Estimates, from a fitted model

Table. ML-estimated band gap energy [electron-volts].
Li0.8Rb0.2GaO2: 5.22
Nd3InCuGeS8: 2.28
Ca2Mg(BO3)2: 7.41
Y6Al2GeS14: 2.69
Na0.3K0.7BiS2: 1.23
AlH6FO4: 7.92
SmGe3N5: 2.97
AlMg2SbCl4: 3.03